These calculated values have been blurred a little, so none is exact

[approximate HSE06 hybrid DFT] cubic diamond (C), substitutional arsenic dopant: (+/0) CTL above the VBM = 5.08 eV
[approximate HSE06 hybrid DFT] zinc-blende InP, substitutional gallium impurity at the phosphorus site (remark: Ga_P(+1) can rearrange into a lower defect): (+/0) CTL above the VBM = 0.68 eV
[approximate HSE06 hybrid DFT] wurtzite AlN, silicon-calcium pair (Si_Al–Ca_Al): (+/0) CTL above the VBM = 0.85 eV
[approximate HSE06 hybrid DFT] alpha-quartz SiO2, sodium-magnesium pair (Na_i–Mg_Si): (0/-) CTL above the VBM = 1.99 eV
[approximate HSE06 hybrid DFT] bixbyite In2O3 in Ia-3, vacancy-magnesium pair (V_O–Mg_In): (2+/+) CTL above the VBM = 0.25 eV
[approximate HSE06 hybrid DFT] rutile SnO2, nitrogen-nitrogen pair (N_O–N_O): (2+/0) CTL above the VBM = 1.64 eV
[approximate HSE06 hybrid DFT] zinc-blende SiGe in F-43m, antimony-phosphorus pair (Sb_Si–P_Ge), ordered alloy structure: (+/0) CTL above the VBM = 0.44 eV
[approximate HSE06 hybrid DFT] InGaZnO4 in P2/m, interstitial O next to interstitial O, an ordered alloy (remark: O_i–O_i(-4) may not be converged; at or just beyond a band edge in HSE06): (2-/4-) CTL above the VBM = 2.67 eV
[approximate HSE06 hybrid DFT] monoclinic ZrO2 in P21/c, C on O's site next to Cl on O's site (remark: a level of C_O–Cl_O may be missing): (-/2-) CTL above the VBM = 5.53 eV
[approximate HSE06 hybrid DFT] rock-salt MgO, titanium-nitrogen pair (Ti_Mg–N_O): (0/-) CTL above the VBM = 6.65 eV
[approximate HSE06 hybrid DFT] bromellite (BeO), vacancy-boron pair (V_Be–B_Be): (0/-) CTL above the VBM = 1.74 eV
[approximate HSE06 hybrid DFT] HfZrO4 in Pc, silicon-lanthanum pair (Si_Hf–La_Zr), ordered alloy structure (remark: the host may rearrange around La_Zr–Si_Hf(+1)): (+/0) CTL above the VBM = 1.09 eV
[approximate HSE06 hybrid DFT] hexagonal La2O3, hydrogen-zirconium pair (H_i–Zr_La): (2+/0) CTL above the VBM = 3.43 eV
[approximate HSE06 hybrid DFT] monoclinic HfO2, carbon-carbon pair (C_O–C_O) (remark: a level of C_O–C_O may be missing): (+/0) CTL above the VBM = 3.3 eV
[approximate HSE06 hybrid DFT] θ-Al2O3 in C2/m, silicon-hafnium pair (Si_Al–Hf_Al): (0/-) CTL above the VBM = 6.07 eV
[approximate HSE06 hybrid DFT] zinc-blende GaP, oxygen-cadmium pair (O_P–Cd_Ga): (0/2-) CTL above the VBM = 1.98 eV
[approximate HSE06 hybrid DFT] cubic Sc2O3 in Ia-3, vacancy-aluminum pair (V_Sc–Al_Sc): (0/3-) CTL above the VBM = 1.76 eV
[approximate HSE06 hybrid DFT] 4H-SiC in P6_3mc, oxygen-gallium pair (O_i–Ga_Si): (+/0) CTL above the VBM = 0.55 eV
[approximate HSE06 hybrid DFT] monoclinic Ga2O3, nitrogen-beryllium pair (N_O–Be_Ga) (remark: Be_Ga–N_O(+1) is lower with its parts further apart): (+/-) CTL above the VBM = 2.52 eV
[approximate HSE06 hybrid DFT] c-Si, bismuth-gold pair (Bi_Si–Au_Si): (0/-) CTL above the VBM = 0.41 eV
[approximate HSE06 hybrid DFT] rutile (TiO2), hydrogen-vacancy pair (H_i–V_O) (remark: sensitive to the host's soft mode; v_O–H_i(+3) may not be converged; the atom fills the vacancy): (3+/+) CTL above the VBM = 2.38 eV
[approximate HSE06 hybrid DFT] α-SnO in P4/nmm, oxygen-site vacancy: (2+/0) CTL above the VBM = -0.02 eV
[approximate HSE06 hybrid DFT] alpha-quartz GeO2, nitrogen-aluminum pair (N_O–Al_Ge): (+/0) CTL above the VBM = 2.11 eV
[approximate HSE06 hybrid DFT] 2H-MoS2 in P6_3/mmc, phosphorus-nitrogen pair (P_S–N_S) (remark: N_S–P_S(-2) has its parts in two layers): (0/2-) CTL above the VBM = 1.24 eV